# Neural-network predictions for possibly hypothetical materials (not first-principles results)

Ge–In0.0625Al0.9375As0.625Sb0.375 heterointerface on GaAs(001) / ML-HSE06 + spin-orbit coupling (remark: this method failed a lab check) / band offset VBM(Ge) − VBM(In0.0625Al0.9375As0.625Sb0.375): 0.5 eV
Hg0.5625Zn0.4375S0.6875Te0.3125–AlAsSb (Sb fraction 0.875) heterointerface on GaSb(001) / ML-HSE06 + spin-orbit coupling (remark: this method failed a lab check) / band offset VBM(Hg0.5625Zn0.4375S0.6875Te0.3125) − VBM(AlAs0.125Sb0.875): -0.4 eV
Ge/ZnTe on InP(001) / ML-HSE06 + spin-orbit coupling (remark: this method failed a lab check) / band offset VBM(Ge) − VBM(ZnTe): 0.6 eV
ZnMgS (Zn fraction 0.25)–ZnSe heterointerface on InP(001) / ML-HSE06 + spin-orbit coupling (remark: this method failed a lab check) / band offset VBM(Zn0.25Mg0.75S) − VBM(ZnSe): -1.2 eV
Al0.875Ga0.125As0.625P0.375–AlGaAs (Al fraction 0.1875) heterointerface on In0.1875Al0.8125P(001) / ML-HSE06 + spin-orbit coupling (remark: this method failed a lab check) / band offset VBM(Al0.875Ga0.125As0.625P0.375) − VBM(Al0.1875Ga0.8125As): -0.6 eV
In0.5Al0.125Ga0.375As–InGaAs (In fraction 0.3125) heterointerface on InP(001) / ML-HSE06 + spin-orbit coupling (remark: this method failed a lab check) / band offset VBM(In0.5Al0.125Ga0.375As) − VBM(In0.3125Ga0.6875As): -0.1 eV
InAs0.25P0.75/In0.5Al0.5As on In0.625Al0.375As(001) / ML-HSE06 + spin-orbit coupling (remark: this method failed a lab check) / band offset VBM(InAs0.25P0.75) − VBM(In0.5Al0.5As): 0.0 eV
Al0.5625Ga0.4375As0.5Sb0.5–InAlAs (In fraction 0.4375) heterointerface on InP(001) / ML-HSE06 + spin-orbit coupling (remark: this method failed a lab check) / band offset VBM(Al0.5625Ga0.4375As0.5Sb0.5) − VBM(In0.4375Al0.5625As): 0.5 eV
In0.0625Ga0.9375As0.5625Sb0.4375/AlAs0.75Sb0.25 on In0.375Al0.625As(001) / ML-HSE06 + spin-orbit coupling (remark: this method failed a lab check) / band offset VBM(In0.0625Ga0.9375As0.5625Sb0.4375) − VBM(AlAs0.75Sb0.25): 0.7 eV
In0.125Al0.75Ga0.125As–In0.6875Ga0.3125As0.375P0.625 heterointerface on InP(001) / ML-HSE06 + spin-orbit coupling (remark: this method failed a lab check) / band offset VBM(In0.125Al0.75Ga0.125As) − VBM(In0.6875Ga0.3125As0.375P0.625): -0.1 eV
In0.0625Al0.6875Ga0.25N–In0.3125Al0.625Ga0.0625N heterointerface on GaN(0001) / ML-HSE06 + spin-orbit coupling (remark: this method failed a lab check) / band offset VBM(In0.0625Al0.6875Ga0.25N) − VBM(In0.3125Al0.625Ga0.0625N): -0.4 eV
InGaAs (In fraction 0.8125)–CdMgS (Cd fraction 0.125) heterointerface on InP(001) / ML-HSE06 + spin-orbit coupling (remark: this method failed a lab check) / band offset VBM(In0.8125Ga0.1875As) − VBM(Cd0.125Mg0.875S): 2.1 eV
AlGaAs (Al fraction 0.25)–AlAsP (P fraction 0.3125) heterointerface on GaP(110) / ML-HSE06 + spin-orbit coupling (remark: this method failed a lab check) / band offset VBM(Al0.25Ga0.75As) − VBM(AlAs0.6875P0.3125): 0.7 eV
InAlP (In fraction 0.5625)–Ge heterointerface on In0.625Al0.375As(001) / ML-HSE06 + spin-orbit coupling (remark: this method failed a lab check) / band offset VBM(In0.5625Al0.4375P) − VBM(Ge): -1.2 eV
In0.25Ga0.75P/Hg0.3125Zn0.6875Se on GaAs(001) / ML-HSE06 + spin-orbit coupling (remark: this method failed a lab check) / band offset VBM(In0.25Ga0.75P) − VBM(Hg0.3125Zn0.6875Se): 0.1 eV
InP0.0625As0.9375/Cd0.125Mg0.875Te on Zn0.125Cd0.875Te(001) / ML-HSE06 + spin-orbit coupling (remark: this method failed a lab check) / band offset VBM(InP0.0625As0.9375) − VBM(Cd0.125Mg0.875Te): 0.9 eV
ZnTe/In0.4375Al0.1875Ga0.375As on GaAs(001) / ML-HSE06 + spin-orbit coupling (remark: this method failed a lab check) / band offset VBM(ZnTe) − VBM(In0.4375Al0.1875Ga0.375As): 0.3 eV
GaAsSb (Sb fraction 0.5)–Ge heterointerface on In0.3125Ga0.6875As(110) / ML-HSE06 + spin-orbit coupling (remark: this method failed a lab check) / band offset VBM(GaAs0.5Sb0.5) − VBM(Ge): -0.2 eV
AlP–Al0.875Ga0.125As0.625Sb0.375 heterointerface on GaAs(001) / ML-HSE06 + spin-orbit coupling (remark: this method failed a lab check) / band offset VBM(AlP) − VBM(Al0.875Ga0.125As0.625Sb0.375): -1.1 eV
InGaAs (In fraction 0.625)–ZnCdSe (Zn fraction 0.5625) heterointerface on InP(001) / ML-HSE06 + spin-orbit coupling (remark: this method failed a lab check) / band offset VBM(In0.625Ga0.375As) − VBM(Zn0.5625Cd0.4375Se): 0.8 eV
InAlP (In fraction 0.6875)–AlGaAs (Al fraction 0.125) heterointerface on Ge(110) / ML-HSE06 + spin-orbit coupling (remark: this method failed a lab check) / band offset VBM(In0.6875Al0.3125P) − VBM(Al0.125Ga0.875As): -0.4 eV
In0.5Al0.0625Ga0.4375As–In0.4375Al0.5625As0.75Sb0.25 heterointerface on InP(001) / ML-HSE06 + spin-orbit coupling (remark: this method failed a lab check) / band offset VBM(In0.5Al0.0625Ga0.4375As) − VBM(In0.4375Al0.5625As0.75Sb0.25): -0.1 eV
InAlSb (In fraction 0.875)–In0.5625Al0.375Ga0.0625Sb heterointerface on In0.25Al0.75Sb(110) / ML-HSE06 + spin-orbit coupling (remark: this method failed a lab check) / band offset VBM(In0.875Al0.125Sb) − VBM(In0.5625Al0.375Ga0.0625Sb): 0.2 eV
Ge0.875Sn0.125/Si0.4375Ge0.5625 on Si0.75Ge0.25(001) / ML-HSE06 + spin-orbit coupling (remark: this method failed a lab check) / band offset VBM(Ge0.875Sn0.125) − VBM(Si0.4375Ge0.5625): 0.7 eV
InAlP (In fraction 0.0625)–GaAs heterointerface on GaP(001) / ML-HSE06 + spin-orbit coupling (remark: this method failed a lab check) / band offset VBM(In0.0625Al0.9375P) − VBM(GaAs): -1.2 eV
In0.8125Ga0.1875As0.9375P0.0625–InAlP (In fraction 0.625) heterointerface on GaAs(001) / ML-HSE06 + spin-orbit coupling (remark: this method failed a lab check) / band offset VBM(In0.8125Ga0.1875As0.9375P0.0625) − VBM(In0.625Al0.375P): 0.9 eV
In0.25Ga0.75P0.1875Sb0.8125–InGaSb (In fraction 0.25) heterointerface on Al0.9375Ga0.0625Sb(001) / ML-HSE06 + spin-orbit coupling (remark: this method failed a lab check) / band offset VBM(In0.25Ga0.75P0.1875Sb0.8125) − VBM(In0.25Ga0.75Sb): -0.1 eV
InGaP (In fraction 0.4375)–GaAsP (P fraction 0.1875) heterointerface on GaAs(001) / ML-HSE06 + spin-orbit coupling (remark: this method failed a lab check) / band offset VBM(In0.4375Ga0.5625P) − VBM(GaAs0.8125P0.1875): -0.4 eV
In0.75Ga0.25As0.625Sb0.375–InAsP (P fraction 0.125) heterointerface on GaSb(110) / ML-HSE06 + spin-orbit coupling (remark: this method failed a lab check) / band offset VBM(In0.75Ga0.25As0.625Sb0.375) − VBM(InAs0.875P0.125): 0.4 eV
Hg0.3125Cd0.6875Se0.375Te0.625/Zn0.1875Cd0.8125Te on MgSe0.1875Te0.8125(110) / ML-HSE06 + spin-orbit coupling (remark: this method failed a lab check) / band offset VBM(Hg0.3125Cd0.6875Se0.375Te0.625) − VBM(Zn0.1875Cd0.8125Te): 0.0 eV
In0.5Al0.125Ga0.375As–InAlAs (In fraction 0.5625) heterointerface on In0.75Al0.25As(001) / ML-HSE06 + spin-orbit coupling (remark: this method failed a lab check) / band offset VBM(In0.5Al0.125Ga0.375As) − VBM(In0.5625Al0.4375As): 0.2 eV
In0.1875Ga0.8125As/Si0.53125Ge0.46875 on InP(001) / ML-HSE06 + spin-orbit coupling (remark: this method failed a lab check) / band offset VBM(In0.1875Ga0.8125As) − VBM(Si0.53125Ge0.46875): -0.2 eV